Estimates for ideal, clean interfaces

cubic SrTiO₃ (110) with a tetragonal SrWO₄ (001) overlayer by estimated r2SCAN+rVV10 → work of separation 0.76 J/m²
Ni(111) on MgWO4(010) (wolframite structure) by estimated r2SCAN+rVV10 (remark: this method failed a lab check: a work of adhesion's change between two substrates) → work of separation 0.89 J/m²
orthorhombic RuAs₂ (101) with a tetragonal Cu₂ZnSiTe₄ (001) overlayer by estimated r2SCAN+rVV10 → work of separation 1.23 J/m²
P-6m2 LiPd(10-10) on P4/nmm ZrS(001) by estimated r2SCAN+rVV10 → work of separation 1.73 J/m²
Pnma Cr3C2(001) on Fm-3m Al(100) by estimated r2SCAN+rVV10 → work of separation 3.93 J/m²
Pmmn Cu3Al(001) on R-3m RbSmO2(10-14) by estimated r2SCAN+rVV10 (remark: this method failed a lab check: work of separation) → work of separation 0.99 J/m²
Ce(111) on TiAl-ended Ti3AlC(111) (antiperovskite structure) by estimated r2SCAN+rVV10 (remark: this method has passed no lab check, and failed one on pairs that react) → work of separation 2.83 J/m²
orthorhombic RuSb₂ (010) with a monoclinic ZrS₃ (001) overlayer by estimated r2SCAN+rVV10 → work of separation 0.29 J/m²
hexagonal WN (101̄0) with a cubic Sr₃SnO (100) overlayer by estimated r2SCAN+rVV10 → work of separation 1.89 J/m²
orthorhombic LaGaO₃ (100) with a cubic GaP (110) overlayer by estimated r2SCAN+rVV10 → work of separation 1.55 J/m²
Li (110)–WO₃ (001) interface by estimated r2SCAN+rVV10 (remark: this method failed a lab check: a work of adhesion's change between two substrates) → work of separation 2.7 J/m²
face-centered cubic Rh (110) with a hexagonal Be (101̄1) overlayer by estimated r2SCAN+rVV10 → work of separation 5.24 J/m²
cubic InP (100) with a trigonal PtS₂ (0001) overlayer by estimated r2SCAN+rVV10 → work of separation 0.36 J/m²
monoclinic HfSe₃ (101̄) with a WC-type ZrTe (101̄1) overlayer by estimated r2SCAN+rVV10 (remark: this method failed a lab check: work of separation) → work of separation 2.31 J/m²
I4/mmm WSi2(101) on R-3m Cs2O(0001) by estimated r2SCAN+rVV10 (remark: this method failed a lab check: work of separation) → work of separation 0.73 J/m²
cubic GeTe (111) with an InSe (0001) (P6₃/mmc) overlayer by estimated r2SCAN+rVV10 → work of separation 0.38 J/m²
orthorhombic Sr₂PdO₃ (001) with a hexagonal Nb₂AlC (0001) overlayer by estimated r2SCAN+rVV10 (remark: this method failed a lab check: work of separation) → work of separation 2.76 J/m²
Pm-3m SrZrO3(100) on Pnma SrSnO3(010) by estimated r2SCAN+rVV10 → work of separation 3.13 J/m²
Pm-3m NdCd(111) on Pm-3m HoTl(110) by estimated r2SCAN+rVV10 → work of separation 1.95 J/m²
face-centered cubic Au (100) with a hexagonal LaGa₂ (0001) overlayer by estimated r2SCAN+rVV10 → work of separation 2.92 J/m²
tetragonal BaO₂ (001) with a body-centered cubic Ag₃PO₄ (100) overlayer by estimated r2SCAN+rVV10 → work of separation 0.64 J/m²
CsCl-type TbMg (110) with a trigonal Ta₂C (0001) overlayer by estimated r2SCAN+rVV10 → work of separation 2.91 J/m²
α-Al (100) with an orthorhombic FeAl₃Si₂ (001) overlayer by estimated r2SCAN+rVV10 → work of separation 2.03 J/m²
CaF2-type NiSi₂ (111) with a cubic ScPt₃ (100) overlayer by estimated r2SCAN+rVV10 → work of separation 3.93 J/m²